Estimates from a network trained on simulations for real and hypothetical materials (not simulated directly)

At the ML-r²SCAN level, a neutral missing Os atom in orthorhombic TmOsB4 (space group Pbam) (Os-rich growth conditions) shows a formation enthalpy of 2.77 eV.

At the ML-r²SCAN level, a neutral missing In atom in cubic ordered In0.25Al0.75As (space group P-43m) (In-rich growth conditions) shows a formation enthalpy of 4.21 eV.

According to ML-r²SCAN, a neutral missing As atom in hexagonal ZnZr4As3 (space group P6_3/mmc) (As-rich growth conditions) has a formation enthalpy of 3.86 eV.

According to ML-r²SCAN, a neutral missing N atom in tetragonal MoN (space group I4_1/amd) (N-rich growth conditions) has a formation enthalpy of 1.63 eV.

At the ML-r²SCAN level, a neutral missing Cu atom in triclinic Cu2Zr3S4 (space group P-1) (Cu-rich growth conditions) shows a formation enthalpy of 0.01 eV.

At the ML-r²SCAN level, a neutral missing Sr atom in monoclinic Sr2Ag (space group C2/m) (Sr-rich growth conditions) shows a formation enthalpy of 1.26 eV.

According to ML-r²SCAN+U, a neutral missing O atom in monoclinic TeH2CPO6 (space group C2/m) (O-rich growth conditions) has a formation enthalpy of 3.09 eV.

According to ML-r²SCAN, a neutral missing O atom in monoclinic K3Sc2Ti4AsO14 (space group C2/m) (O-rich growth conditions) has a formation enthalpy of 4.45 eV.